# Output of a DFT surrogate for known or invented materials (not simulated directly)

Within ML-HSE06, rhombohedral Sr2TiGa4SnO12 (No. 148) is found to have an electronic part of the relative permittivity (εel) of 3.42.
Pnma Ni2Si(100) on P-3m1 Ge2As2Te5(0001) was studied in ML-r2SCAN+rVV10 with HSE06 band edges (remark: this method failed a lab check), where its n-SBH equals 0.13 eV.
Within ML-r2SCAN+rVV10 with HSE06 band edges, fluorine on the sulfur site (F_{S}) in orthorhombic GeAsS (No. 52) (growth conditions giving the lowest defect formation energy) (remark: further charges may be stable) is found to have a midgap formation energy of 1.32 eV.
Within ML-r2SCAN, IrAs (Pnma) is found to have an electron-phonon resistivity at 300 K of 61 uOhm cm.
Within ML-r2SCAN and r2SCAN+rVV10, hexagonal C6H12Br2GeSe2 (No. 174) is found to have an electronic part of the relative permittivity (εel) of 3.58.
Within ML-r2SCAN, rhombohedral ordered TlTe0.8S1.2Pt (No. 166) is found to have an electron-phonon resistivity at 300 K of 107 uOhm cm.
the junction between silicon and Sn0.21875Si0.78125 on GaAs(001) was studied in ML-HSE06 + spin-orbit coupling (remark: this method failed a lab check), where its ΔEc (Si0.78125Sn0.21875 relative to Si) equals 0.37 eV.
cubic TaTc (No. 221) was studied in ML-r2SCAN, where its modulus of rigidity equals 141 GPa.